Surrogate-model predictions for materials that may not exist (not first-principles results)

[ML-PBEsol+SOC] ZrTe (space group #62): phonon-limited resistivity at 300 K = 72 μΩ cm
[ML-DFT (PBEsol)] Gd4HoInIrPt2 (space group #217): phonon-limited resistivity at 300 K = 85 μΩ cm